# Learned estimates of DFT results for materials that may not exist

According to ML-r²SCAN, Hf2 N5 Sc1 Zr1 [P1] has a shear modulus of 119 GPa.
According to ML-r2SCAN+rVV10, Cs4 H2 S2 Se1 [I4/mmm] has a shear modulus of 7 GPa.
According to ML-r²SCAN, C1 Ti1 Zn1 Zr2 [P4/mmm] has a shear modulus of 96 GPa.
At the ML-PBEsol level, C3 Cr4 N1 [P$\bar{6}$m2] shows a shear modulus of 249 GPa.
According to ML-r²SCAN, Al8 Dy3 Os4 Re4 [Pmmm] has a shear modulus of 86 GPa.
At the ML-r²SCAN level, SrMgMo2S8 [P-3m1] shows a shear modulus of 10 GPa.
At the ML-r2SCAN+rVV10 level, Na3 Pa1 S4 [Cmmm] shows a shear modulus of 25 GPa.
According to ML-r²SCAN, B2 Mg1 Ni3 [Cccm] has a shear modulus of 92 GPa.